Estimates from a network trained on simulations for real and hypothetical materials (not first-principles results):

| compound | space group | case | method | percentage of lattice thermal conductivity from wave-like tunnelling |
|---|---|---|---|---|
| triclinic PaZn2Ag2Cl9 | #2 | at 300 K | ML-r2SCAN+rVV10 | 33.2 |
| triclinic K2LiAl5SiS11 | #2 | at 300 K | ML-r2SCAN+rVV10 | 35.7 |
| trigonal K9Ti9SbTe17 | #156 | at 300 K | ML-DFT (r2SCAN) | 15.1 |
| rhombohedral Li2ScHfN3 | #160 | at 300 K | ML-DFT (r2SCAN) | 2.4 |
| tetragonal Hf2FePdBi2 | #122 | at 300 K | ML-DFT (r2SCAN) | 2.0 |
| tetragonal NH4In4I5 | #81 | at 300 K | ML-DFT (r2SCAN) | 20.4 |
| CaCdO2 | P4/mmm | at 300 K | ML-DFT (r2SCAN) | 2.7 |
| triclinic BrCaF6 | #2 | at 300 K | ML-DFT (r2SCAN) | 22.6 |
| Mg2O5 | Pmmn | at 300 K | ML-r2SCAN+U+rVV10 | 4.5 |
| orthorhombic Sb2GeO5 | #70 | at 300 K | ML-r2SCAN+U | 25.7 |
| triclinic K2Na2Mg2Ni5O11 | #2 | at 300 K | ML-r2SCAN+U | 6.8 |
| monoclinic Ho6Be2Tl3Cu3Hg2Se16 | #8 | at 300 K | ML-r2SCAN+rVV10 | 35.3 |
| orthorhombic K3RbPH6Au3 | #65 | at 300 K | ML-r2SCAN+rVV10 | 17.1 |
| trigonal Ba3Sb2 | #164 | at 300 K | ML-r2SCAN+rVV10 | 7.4 |
| monoclinic NaSbS2 | #15 | at 300 K | ML-DFT (r2SCAN) | 14.8 |
| orthorhombic CuSiO3 | #60 | at 300 K | ML-r2SCAN+U | 5.7 |
| triclinic C9H5O5Re | #2 | at 300 K | ML-r2SCAN+U | 18.7 |
| monoclinic NiSc2S4 | #12 | at 300 K | ML-DFT (r2SCAN) | 6.1 |
| monoclinic Co2FeSbO6 | #14 | at 300 K | ML-r2SCAN+U | 11.2 |
| monoclinic Ra2GeSi3O10 | #4 | at 300 K | ML-DFT (r2SCAN) | 27.6 |
| monoclinic Al6TeP2Se4S | #8 | at 300 K | ML-r2SCAN+rVV10 | 0.9 |
| monoclinic Sn2O5 | #12 | at 300 K | ML-DFT (r2SCAN) | 1.6 |
| orthorhombic SrHf3O7 | #62 | at 300 K | ML-r2SCAN+U | 16.6 |
| kapellasite (Cu3Zn(OH)6Cl2) | - | at 300 K | ML-r2SCAN+rVV10 | 7.8 |
| tetragonal NaMgSb | #129 | at 300 K | ML-r2SCAN+rVV10 | 3.6 |
| orthorhombic Ba3PtSe2 | #71 | at 300 K | ML-r2SCAN+rVV10 | 2.2 |
| AgZnPO4 | I-4 | at 300 K | ML-DFT (r2SCAN) | 13.5 |
| trigonal Ba2In4AsP3 | #156 | at 300 K | ML-r2SCAN+rVV10 | 1.9 |
| Sr2CuZnO2Se2 | P3m1 | at 300 K | ML-DFT (r2SCAN) | 3.2 |
| monoclinic La5V2O12 | #5 | at 300 K | ML-r2SCAN+U | 20.2 |
| cubic Er2Zr2SnO8 | #227 | at 300 K | ML-DFT (r2SCAN) | 39.1 |
| trigonal SrB2W2O10 | #143 | at 300 K | ML-DFT (r2SCAN) | 14.7 |